# Properties predicted by machine learning for possibly hypothetical materials (not simulated directly)

We ran ML-r2SCAN+rVV10 on FPSe3Sn (P21/c) and found that its vibrational free energy F_vib at T = 1000 K is -425 meV per atom.

We ran ML-DFT (r2SCAN) on aluminum diboride (AlB2) (P6/mmm) and found that its vibrational free energy F_vib at T = 1000 K is -106 meV per atom.

When CeMoO4 (cerium molybdenum oxide) (Pbcn) is calculated with ML-r2SCAN+U, the vibrational free energy F_vib at T = 1000 K is -239 meV per atom.

We ran ML-DFT (r2SCAN) on CaO10V2Zn2 (C2/c) and found that its vibrational free energy F_vib at T = 1000 K is -248 meV per atom.